1. amorphous Si83Al17 oxynitride with 40% N: ML-r²SCAN+rVV10 (remark: a learned potential made the glass) formation energy -2.14 eV/atom
2. amorphous Al82Zr9Ba6Si3 oxide: ML-r²SCAN+rVV10 (remark: a learned potential made the glass) formation energy -3.27 eV/atom
3. amorphous Si57Ga43: ML-r²SCAN+rVV10 (remark: a learned potential made the glass) formation energy 0.15 eV/atom
4. a-Co₀.₆W₀.₂₂B₀.₁₈: ML-r2SCAN (remark: a learned potential made the glass) formation energy 0.12 eV/atom
5. melt-quenched amorphous Zr₀.₆₈Ta₀.₂₁Si₀.₀₆Nb₀.₀₅O₂.₁₃: ML-r²SCAN+rVV10 (remark: a learned potential made the glass) formation energy -3.43 eV/atom
6. amorphous Ta30Ti28Al26Sr16 oxide: ML-r²SCAN+rVV10 (remark: a learned potential made the glass) formation energy -3.23 eV/atom
7. amorphous Al26Si20Ir20H34 at 2.214 g/cm³: ML-r²SCAN+rVV10 (remark: a learned potential made the glass) formation energy -0.36 eV/atom
8. melt-quenched amorphous Zn₀.₆₃In₀.₃₂Ga₀.₀₅O₁.₁₉: ML-r²SCAN+rVV10 (remark: a learned potential made the glass) formation energy -1.64 eV/atom
9. amorphous Bi40Pb37Al23 oxide: ML-r²SCAN+rVV10 (remark: a learned potential made the glass) formation energy -1.73 eV/atom
10. amorphous As40P6Se54: ML-r²SCAN+rVV10 (remark: a learned potential made the glass) formation energy -0.01 eV/atom
11. melt-quenched amorphous Zn₀.₅₅Ga₀.₃₇Ti₀.₀₈O₁.₂₆₅: ML-r²SCAN+rVV10 (remark: a learned potential made the glass) formation energy -1.91 eV/atom
12. melt-quenched amorphous Ge₀.₃₈Ba₀.₃₄Ga₀.₂₁Hf₀.₀₇O₁.₅₅₅: ML-r²SCAN+rVV10 (remark: a learned potential made the glass) formation energy -2.47 eV/atom
13. melt-quenched amorphous Ti₀.₃Y₀.₂₄Si₀.₄₆: ML-r2SCAN (remark: a learned potential made the glass) formation energy -0.55 eV/atom
14. melt-quenched amorphous Ga₀.₃₉W₀.₃₁Mg₀.₃O₁.₈₁₅: ML-r²SCAN+rVV10 (remark: a learned potential made the glass) formation energy -2.30 eV/atom
15. melt-quenched amorphous Si–C–N (24 at.% Si, 46 at.% C and 30 at.% N, 2.462 g/cc): ML-r²SCAN+rVV10 (remark: a learned potential made the glass) formation energy -0.14 eV/atom
16. amorphous Al57C43 oxide: ML-r²SCAN+rVV10 (remark: a learned potential made the glass) formation energy -2.76 eV/atom